Estimated by a model fitted to DFT

monoclinic HfO2 (P21/c), Se atom occupying an O site paired with a W_Hf substitution by surrogate HSE06 => binding energy of the pair in charge state -3 1.36 eV